* MgHg2CdTe4 [I-42m, #121], neutral missing Mg atom (v_Mg), Mg-rich conditions: ML-r²SCAN+rVV10 variation of the total magnetic moment 0.00 μB
* Ra2Si3O8 [P21/c, #14], neutral missing Ra atom (v_Ra), Ra-rich conditions: ML-r2SCAN variation of the total magnetic moment 2.08 μB
* PtAu2 [P-3m1], neutral Au vacancy, Au-rich: ML-r²SCAN+rVV10 variation of the total magnetic moment 0.00 μB
* BeS [P63mc, #186], neutral missing Be atom (v_Be), Be-rich conditions: ML-r²SCAN+rVV10 variation of the total magnetic moment 1.51 μB
* ScBe4In3O10 [Ima2], neutral O vacancy, O-rich: ML-r2SCAN variation of the total magnetic moment 0.00 μB
* Sr3Ga3AsSi2S14 [P321, #150], neutral missing Ga atom (v_Ga), Ga-rich conditions: ML-r2SCAN variation of the total magnetic moment 1.00 μB
* Ag2LuSi4O10F [P21/m, #11], neutral missing Ag atom (v_Ag), Ag-rich conditions: ML-r2SCAN variation of the total magnetic moment 1.01 μB
* Ir7B3 [P63mc, #186], neutral missing B atom (v_B), B-rich conditions: ML-r2SCAN variation of the total magnetic moment 0.00 μB
* Pb2SrPd3O6 [Fmmm], neutral O vacancy, O-rich: ML-r2SCAN variation of the total magnetic moment 0.00 μB
* SnO2 [Pbcn, #60], neutral missing Sn atom (v_Sn), Sn-rich conditions: ML-r2SCAN variation of the total magnetic moment 0.02 μB
* La2CuMnSe5 [Cmc21], neutral La vacancy, La-rich: ML-r2SCAN variation of the total magnetic moment -2.72 μB
* CuMg2GaTe4 [I-42m], neutral Te vacancy, Te-rich: ML-r²SCAN+rVV10 variation of the total magnetic moment 0.00 μB
* Hf2SiO6 [P-1, #2], neutral missing Hf atom (v_Hf), Hf-rich conditions: ML-r2SCAN variation of the total magnetic moment 1.28 μB
* MgGeTe2 [R3m], neutral Ge vacancy, Ge-rich: ML-r²SCAN+rVV10 variation of the total magnetic moment 0.01 μB
* B3InAs4 [P-43m, #215], neutral missing In atom (v_In), In-rich conditions: ML-r2SCAN variation of the total magnetic moment 1.01 μB
* Sr2Ca4NiSnTe5O4 [C2, #5], neutral missing Te atom (v_Te), Te-rich conditions: ML-r2SCAN variation of the total magnetic moment 0.00 μB